Properties predicted by machine learning for materials that may not exist

- Sr6IrBi2 (space group I4/mmm): ML-PBEsol resistivity ρ at 300 K 95 μΩ cm
- CoLa3 (space group I4/mmm): ML-PBEsol resistivity ρ at 300 K 106 μΩ cm